These calculated values have been blurred a little, so none is exact

{"formula": "diamond cubic Si", "sg": "Fd-3m", "case": "In at a site normally held by Si in the first coordination shell of a single Au atom replacing Si", "xc": "approximate HSE06", "transition level below conduction band (0/-1) [eV]": 0.35}
{"formula": "monoclinic ZrO2", "case": "C_O substitutional defect with substitutional Hf on the Zr site as its nearest neighbour", "xc": "approximate HSE06", "E_C − ε(+3/+1) [eV]": 2.64}
{"formula": "cubic BAs", "sg": "F-43m", "case": "Be occupying one B site in the first coordination shell of substitutional Si on the As site", "xc": "approximate HSE06", "charge transition level (-1/-2) below the conduction band minimum [eV]": 0.41}
{"formula": "bixbyite Y2O3", "case": "Zr at an Y site next to a V_O vacancy", "xc": "approximate HSE06", "depth of the +1/0 level below the CBM [eV]": 0.53}